According to ML-DFT (r2SCAN), crystalline hafnium carbide deposited on hafnium silicate (remark: a learned potential made the glass) has an unrelaxed work of separation of 1.23 J m-2.

According to ML-r2SCAN+rVV10 with HSE06 band edges, the aluminum (001)–lithium metasilicate (100) (lithium metasilicate type) interface has a barrier height ΦBn of 2.75 eV.

At the ML-hybrid DFT (HSE06) level, monoclinic Ba2Mn2OS2F2 in No. 12 shows an electronic part of the relative permittivity (εel) of 4.17.

According to ML-hybrid DFT (HSE06), trigonal SrCaZnAs2 in No. 143 has an estimated energy band gap of 1.25 eV.

According to ML-DFT (r2SCAN), PdCuZn2 in Pmmn has a bulk modulus K of 146 GPa.

At the ML-r2SCAN+rVV10 level, monoclinic In2Cr2TiS6 in No. 12 (temperature: 300) shows a direction-averaged phonon thermal conductivity of the isotopically pure crystal at 300 K from the Boltzmann transport equation with r2SCAN of 1.41 W/m·K.

According to ML-DFT-PBEsol, a (1 0 -1)-oriented surface of triclinic Sc10Nb3Te11Se3 in No. 2 has a γ_surf of 0.45 J m-2.

At the ML-DFT (r2SCAN) level, the (101) surface of ZrSi2 in Pnma shows a γ_surf of 1.55 J m-2.

According to ML-DFT (r2SCAN), crystalline Ta3Mo deposited on zirconia (remark: a learned potential made the glass) has an unrelaxed work of separation of 3.52 J m-2.

At the ML-HSE06 + SOC level, the indium phosphide/Hg0.375Mg0.625S0.625Se0.375 heterojunction, strained to InP (001) (remark: this method failed a lab check) shows a conduction band offset of Hg0.375Mg0.625S0.625Se0.375 with respect to InP of -0.10 eV.

At the ML-r2SCAN with HSE06 band edges level, La3S4 on Si(111) (remark: this method failed a lab check) shows a barrier height ΦBn of 0.26 eV.

At the ML-DFT (r2SCAN) level, the Ba–Ti exchange defect in cubic BaHg3Ti4O12 in No. 204 (charge: 0) shows an energy required to interchange two atoms on nearby lattice sites of 5.75 eV.

According to ML-G0W0 with spin-orbit coupling, MgPb4SeS4 in I4/m has an estimated energy band gap of 1.13 eV.

At the ML-r2SCAN+rVV10 level, amorphous In59Zn30Sn11 oxide (remark: a learned potential made the glass) shows a density of 6.58 g/cc.

At the ML-DFT (r2SCAN) level, orthorhombic FeTi2B in No. 63 shows a bulk modulus K of 166 GPa.

According to ML-r2SCAN+rVV10, a (2 0 1)-oriented surface of tetragonal Ta3Ti2VPd in No. 129 has a γ_surf of 2.62 J m-2.

At the ML-DFT (r2SCAN) level, amorphous GaGeSbSe (atomic ratio Ga:Ge:Sb:Se = 6:12:10:72) (remark: a learned potential made the glass) shows a total dielectric constant (electronic + ionic) of 12.3.

According to ML-HSE06 + SOC, the Al0.4375Ga0.5625Sb/InAs0.75Sb0.25 heterojunction, strained to GaAs (001) (remark: this method failed a lab check) has a conduction band offset of InAs0.75Sb0.25 with respect to Al0.4375Ga0.5625Sb of -0.60 eV.

At the ML-DFT (r2SCAN) level, a (0001)-oriented surface of rhombohedral TiNBr in No. 166 shows a VBM depth below vacuum of 6.17 eV.

According to ML-r2SCAN+U, triclinic SmMn(SeO3)2Cl in No. 2 (remark: without LO-TO splitting) has a highest-frequency Γ mode without LO–TO splitting of 856 cm-1.

According to an ML model of the study of a defect (r2SCAN, against HSE06's band edges), antimony at the selenium position in orthorhombic Sc2Se3 in No. 70 (remark: further charges may be stable) has an energy of formation of the defect with the Fermi energy at the gap centre, in the growth limit that favours it of 1.39 eV.

At the ML-r2SCAN with HSE06's shift level, amorphous BiAgGe (atomic ratio Bi:Ag:Ge = 60:16:24) (remark: a learned potential made the glass; this method failed a lab check) shows an estimated optical gap E_opt from Tauc extrapolation of 0.68 eV.

According to ML-DFT (r2SCAN), triclinic HgAuF5 in No. 2 (temperature: 300 K) has a lattice thermal conductivity κ_pure of isotopically pure material of 1.09 W/m·K.

At the ML model of a dielectric-dependent hybrid + SOC level, the calcium stannate/LaAl0.75Y0.25O3 heterojunction, strained to LaGa0.5Y0.5O3 (001) (remark: this method failed a lab check) shows a valence band offset of CaSnO3 with respect to LaAl0.75Y0.25O3 of -0.74 eV.

At the ML-r2SCAN+rVV10 with HSE06 band edges level, monolayer α-In2Se3 (tetrahedral In down) on IrO2(110) (remark: this method failed a lab check) shows a barrier height ΦBn of 0.74 eV.

At the ML-DFT (r2SCAN) level, Zn3BeSe4 in I-42m shows a bulk modulus K of 69 GPa.

At the ML-r2SCAN on a learned potential's paths level, V_Te migration in orthorhombic CsTaTeO6 in No. 74 (ion charge: 2, path: the easiest) shows a migration barrier Em of 2.69 eV.

At the ML-DFT (r2SCAN) level, hexagonal SrLuCd4 in No. 191 shows a bulk modulus K of 45.1 GPa.

According to ML-DFT (r2SCAN), rhombohedral Ca13Po3PtO24 in No. 167 (remark: without LO-TO splitting) has a highest-frequency Γ mode without LO–TO splitting of 662 cm-1.

According to ML-DFT (r2SCAN), orthorhombic BaAc6Y3Ga3O20 in No. 65 has a modulus of elasticity in shear of 75 GPa.

At the ML-r2SCAN+rVV10 with HSE06 band edges level, the palladium (111)/1L WSi2N4 contact (remark: this method failed a lab check) shows a barrier height ΦBn of 1.34 eV.

According to ML-DFT (r2SCAN), Cu2InSn2 in P4/nmm has an intraband plasma frequency of 6.73 eV.